Estimates only: a machine-learned model predicted what each named method would give, and no value below is a calculation or measurement. Some random noise has been added.

With exchange and correlation described by ML-predicted HSE06, the association energy (positive means attraction) for neutral defects for a tellurium dopant on a phosphorus site paired with the iron interstitial in indium monophosphide (InP) is 0.9 eV.
For Cd_Ga-Scᵢ in alpha-GaN, the binding energy (positive if they attract) (between neutral defects) at the ML-predicted HSE06 level of theory is 4.0 eV.
Density functional theory with ML-predicted HSE06 puts the binding energy of the complex for neutral defects (positive means attraction) for a Mn dopant on a Ge site complexed with a Ge vacancy in zinc-blende Si0.5Ge0.5 (ordered alloy structure) at about -0.05 eV.
The ML-predicted r2SCAN+rVV10 value of the work of separation (relaxed, with the impurity staying on whichever surface gives the lower energy) for an overlayer of Ni (111) on tetragonal zirconia-type ZrO2 (001) with oxygen at a coverage of 3/4 ML at the buried interface (remark: this method failed a lab check: a work of adhesion's change between two substrates) is 0.8 J/m2.
The predicted work of separation for α-cristobalite-type SiO2 (111) covered first with oxygen impurities at 5.7e14 cm⁻² and then with Rh (111) (remark: not checked against measurements), using ML-predicted r2SCAN, is 0.38 J/m2.
The ML-predicted r2SCAN prediction for the segregation energy per dopant atom of nitrogen on a host lattice site where Ta2Ni (relaxed from COD 1524530) meets Si (001) (remark: an idealized interface) is -2.6 eV.
Modelling substitutional antimony at an interface site in the amorphous HfO1.22N0.52/SiGe (001) stack (remark: an idealized interface; a learned potential made the glass) with ML-predicted r2SCAN, one finds that the interfacial dopant segregation energy is about -0.4 eV.
We consider Bi (0001)/Ta2Si (101) with boron at a dose of 1.1e15 cm^-2 between film and substrate (remark: this method has passed no lab check, and failed one on pairs that react), for which the ML-predicted r2SCAN+rVV10 interfacial work of separation (both surfaces relaxed, impurity retained by the one that binds it more strongly) is 0.73 J/m2.
With exchange and correlation described by ML-predicted r2SCAN, the interface segregation energy (lowest-energy interface site minus semiconductor bulk site) for one bismuth atom in place of a host Si atom at an interface site in the ZrW2/Si (111) stack (remark: an idealized interface) is about -0.95 eV.
The ML-predicted r2SCAN+rVV10 prediction for the work of adhesion (energy per area to part the interface into relaxed surfaces, leaving the impurity where the energy is lower) of the TiAl (101)/baddeleyite-type HfO2 (111) junction incorporating 1.3e15 atoms/cm² of hydrogen (remark: this method failed a lab check: a work of adhesion's change between two substrates) is 0.7 J/m2.
As for Ir (001) bonded to corundum-type Ga2O3 (11-20) with 1.0e15 atoms/cm² of oxygen in between (remark: not checked against measurements), the relaxed work of adhesion with ML-predicted r2SCAN comes out at 0.47 J/m2.
